formula	theory	electron barrier [eV]
Re(0001) deposited on NaTaO3(120)	ML-r2SCAN+rVV10 with HSE06 band edges	0.3
Cu(111) deposited on Si2N2O(010)	ML-r2SCAN+rVV10 with HSE06 band edges	4.2
Sn(100) deposited on GaN(11−20)	ML-r2SCAN+rVV10 with HSE06 band edges	1.0
Pb(111) on PbWO4(101) (scheelite structure)	ML-r2SCAN+rVV10 with HSE06 band edges	1.8
Rh(111) deposited on corundum-structured In2O3(11−20)	ML-r2SCAN+rVV10 with HSE06 band edges	-0.2
Ni(111) deposited on Li2O(111)	ML-r2SCAN+rVV10 with HSE06 band edges	5.0
Ga(010) deposited on LaInO3(100)	ML-r2SCAN+rVV10 with HSE06 band edges	1.1
Ni(001) on LaInO3(001) (orthorhombic perovskite structure)	ML-r2SCAN+rVV10 with HSE06 band edges	1.5
Bi(0001) on BaF2(111) (fluorite structure)	ML-r2SCAN+rVV10 with HSE06 band edges	3.9
CoAl(110) deposited on Cu2O(111)	ML-r2SCAN+rVV10 with HSE06 band edges	1.0
Zn(0001) deposited on WO3(−101)	ML-r2SCAN+rVV10 with HSE06 band edges	0.1
Bi(0001) deposited on SrO-terminated SrTiO3(001)	ML-r2SCAN+rVV10 with HSE06 band edges	2.1
Pd(001) deposited on quartz-structured GeO2(0001)	ML-r2SCAN+rVV10 with HSE06 band edges	0.6
Tl(0001) deposited on CaF2(111)	ML-r2SCAN+rVV10 with HSE06 band edges	3.2
CuZn(110) deposited on diamond-structured C(110)	ML-r2SCAN+rVV10 with HSE06 band edges	4.2
Os(0001) deposited on SrF2(110)	ML-r2SCAN+rVV10 with HSE06 band edges	4.2